Estimated by a model fitted to DFT

formula, functional, remark, result
Cu₃Sn (100) (Pmmn)/Tl (101̄0) (P6₃/mmc), surrogate r2SCAN+rVV10, -, work of separation per unit area 1.3 J m⁻²
VNi₃ (112) (I4/mmm)/Ca₂AsI (0001) (R3̄m), surrogate r2SCAN+rVV10, this method failed a lab check: work of separation, work of separation per unit area 0.7 J m⁻²
ZrIr₃ (111) (Pm3̄m)/In₂Ge₂O₇ (110) (C2/m), surrogate r2SCAN+rVV10, this method failed a lab check: work of separation, work of separation per unit area 2.1 J m⁻²
CaF₂ (110) (Fm3̄m)/LaGaO₃ (001) (Pnma), surrogate r2SCAN+rVV10, -, work of separation per unit area 1.2 J m⁻²
ZrB₂ (0001) (P6/mmm)/SrRuO₃ (100) (Pnma), surrogate r2SCAN+rVV10, -, work of separation per unit area 4 J m⁻²
Ti₂GaC (101̄0) (P6₃/mmc)/AlGaN₂ (010) (Pmc2₁) [wurtzite (10-10)], surrogate r2SCAN+rVV10, this method failed a lab check: work of separation, work of separation per unit area 1.6 J m⁻²
Nb₂O₅ (100)–Ta (110) interface, surrogate r2SCAN+rVV10, this method failed a lab check: a work of adhesion's change between two substrates, interface separation energy 3.3 J m⁻²
Ni₂Si (100) (Pnma)/CsCl (110) (Pm3̄m), surrogate r2SCAN+rVV10, this method failed a lab check: work of separation, work of separation per unit area 0.7 J m⁻²
GeO₂ (110) (P4₂/mnm)/BiInO₃ (010) (Pna2₁), surrogate r2SCAN+rVV10, -, work of separation per unit area 2.1 J m⁻²
Zr (0001) (P6₃/mmc)/ThIr₅ (101̄0) (P6/mmm), surrogate r2SCAN+rVV10, -, work of separation per unit area 5.5 J m⁻²
Cs₂S (101) (Pnma)/AlInN₂ (010) (Pmc2₁) [wurtzite (10-10)], surrogate r2SCAN+rVV10, -, work of separation per unit area 0.8 J m⁻²
Y₂C (101̄4) (R3̄m)/WO₃ (001) (P4/nmm), surrogate r2SCAN+rVV10, this method failed a lab check: work of separation, work of separation per unit area 3.8 J m⁻²